According to ML-r²SCAN, Pb2Mg3Na2 (space group P-42c) has a resistivity–mean free path product along the worst axis of 461 ×10⁻¹⁶ Ω m².

At the ML-r²SCAN level, RuIn3Y4 (space group Pmm2) shows a resistivity–mean free path product along the worst axis of 67 ×10⁻¹⁶ Ω m².

At the ML-r²SCAN level, Au3CuLa3 (space group Imm2) shows a resistivity–mean free path product along the worst axis of 24.7 ×10⁻¹⁶ Ω m².

According to ML-r2SCAN+rVV10, NbIrSn4 (space group Pmn21) has a resistivity–mean free path product along the worst axis of 67 ×10⁻¹⁶ Ω m².

According to ML-r²SCAN, Sr3InLaBa (space group Fmmm) has a resistivity–mean free path product along the worst axis of 72 ×10⁻¹⁶ Ω m².

At the ML-r²SCAN level, In4Mn4Sc3 (space group Immm) shows a resistivity–mean free path product along the worst axis of 48.0 ×10⁻¹⁶ Ω m².

According to ML-r²SCAN, Rb7Ni5 (space group I4mm) has a resistivity–mean free path product along the worst axis of 136 ×10⁻¹⁶ Ω m².

According to ML-r²SCAN, Ti3Ag2Al (space group Cmmm) has a resistivity–mean free path product along the worst axis of 27.9 ×10⁻¹⁶ Ω m².

At the ML-r²SCAN level, Sn2Ta3HfC2 (space group P3m1) shows a resistivity–mean free path product along the worst axis of 30.5 ×10⁻¹⁶ Ω m².

According to ML-r²SCAN, Hf4Te3 (space group I4/mmm) has a resistivity–mean free path product along the worst axis of 83 ×10⁻¹⁶ Ω m².

At the ML-r2SCAN+rVV10 level, Fe3U3K2CsSe9 (space group P-4m2) shows a resistivity–mean free path product along the worst axis of 508 ×10⁻¹⁶ Ω m².

At the ML-r2SCAN+rVV10 level, Ca5P2 (space group C2/c) shows a resistivity–mean free path product along the worst axis of 153 ×10⁻¹⁶ Ω m².